According to ML-r2SCAN+rVV10, anti-ThCr2Si2-type Gd2BiO2 (101) on hexagonal PtSb (10-11), coincidence cell 3 (remark: this method failed a lab check) has a work of separation per unit area of 1.56 J/m2.
According to ML-DD-RSH-CAM, Ba on Te's site in Ca3TeO6 (P21/c) (remark: further charges may be stable) has a (+/0) donor level above the valence band of 2.48 eV.
At the ML-DFT (r2SCAN) level, the VGe2/Si (100) interface, with interfacial Mg shows an interface energy of 1.07 J/m2.
At the ML-DFT (r2SCAN) level, the (10-1) Be2BPN4 surface (P21/c) shows an ionization potential of 6.03 eV.
At the ML-DFT (r2SCAN) level, MgZrAlZn3Co (Pmm2) shows a B0 of 101 GPa.
At the ML-DFT (r2SCAN) level, Ga2ScN3 (Immm) shows a hole effective mass of 0.68 m0.
At the ML-DFT (r2SCAN) level, CuMnMoS4 (Imma) shows a plasma frequency of 1.67 eV.
At the ML-DFT (r2SCAN) level, the (112) Hf2IrN2 surface (I4/mmm) shows a DFT-r2SCAN CO adsorption energy of -2.46 eV.
At the ML-DFT (r2SCAN) level, amorphous indium hafnium oxide (In0.73Hf0.27O1.635) (remark: a learned potential made the glass) shows a low-frequency dielectric constant of 17.4.
At the ML-DFT (r2SCAN) level, TaNb4In (C2/m) shows an electrical resistivity at 300 K of 53 uOhm cm.
According to ML-DFT (r2SCAN), Y4Nb3PS7 (I-42m) has a B0 of 103 GPa.
At the ML-DFT (r2SCAN) level, Ra6Ca2O9 (P321) shows a predicted band gap of 1.89 eV.